Machine-learning estimates, not calculations

- HfO2 (Pca21), complex of a Sr_Hf substitution and an extra, interstitial sodium atom: surrogate HSE06 (remark: shallow levels aren't counted) CBM-referenced depth of ε(-1/-3) 0.29 eV
- 4H-SiC (P63mc), F replacing a C atom beside an Al atom occupying a C site: surrogate HSE06 (remark: shallow levels aren't counted) ε(+1/0) referenced to the valence band edge 1.46 eV
- α-quartz SiO2, P on O's site next to P on Si's site: surrogate HSE06 binding energy (positive if they attract) (P_O(-1) + P_Si(-1) → P_O–P_Si(-2)) 0.76 eV